| formula | symmetry | theory | absorption coefficient at 589 nm from direct transitions [per μm] |
|---|---|---|---|
| Mg10Fe2CuMo7O28 | P3m1 | ML-r2SCAN+U shifted to the HSE06 gap | 3.4 |
| Se3HfZr2N6 | Pmn2_1 | ML-r2SCAN shifted to the HSE06 gap | 0.1 |
| Cs2GaReN4 | I-4 | ML-r2SCAN+rVV10 shifted to the HSE06 gap | 0.0 |
| NaCaZnSi2O6F | P212121 | ML-r2SCAN shifted to the HSE06 gap | 0.0 |
| BaSrFeWO6 | Cm | ML-r2SCAN+U shifted to the HSE06 gap | 0.1 |
| Hf2Ru3Sb2 | R3m | ML-r2SCAN shifted to the HSE06 gap | 32.1 |
| Zn11Se10 | P-4m2 | ML-r2SCAN+rVV10 shifted to the HSE06 gap | 0.8 |
| C29H29AsO8S2 | P1 | ML-r2SCAN+rVV10 shifted to the HSE06 gap | 0.0 |
| GdZnAsO | R-3m | ML-r2SCAN shifted to the HSE06 gap | 1.1 |
| Nb3Bi2AsO12 | P2/c | ML-r2SCAN shifted to the HSE06 gap | 0.0 |
| YHoHgS2O2 | P-3m1 | ML-r2SCAN shifted to the HSE06 gap | 0.0 |
| Ag2CoV2S6 | C2/m | ML-r2SCAN shifted to the HSE06 gap | 20.6 |
| AgMg2AlS4 | C2/c | ML-r2SCAN shifted to the HSE06 gap | 0.0 |
| Lu4H8CuN4O8 | C2/c | ML-r2SCAN+rVV10 shifted to the HSE06 gap | 0.0 |
| Sc4H12AgNS5 | Cc | ML-r2SCAN+rVV10 shifted to the HSE06 gap | 0.0 |
| Ge16H26F2N2O16 | P-1 | ML-r2SCAN+rVV10 shifted to the HSE06 gap | 0.0 |